{"compound": "Mg2CdBe2Se5", "space_group": "No. 9", "method": "ML-r²SCAN+rVV10", "predicted band gap [eV]": 3.00}
{"compound": "SrAl3", "space_group": "R-3m", "method": "ML-r2SCAN meta-GGA", "predicted band gap [eV]": 0.00}
{"compound": "Ti16TaTe15N32", "space_group": "No. 82", "method": "ML-r²SCANh", "predicted band gap [eV]": 0.38}
{"compound": "Ba2Sr6IrPd", "space_group": "No. 225", "method": "ML-DFT-LDA", "predicted band gap [eV]": 0.00}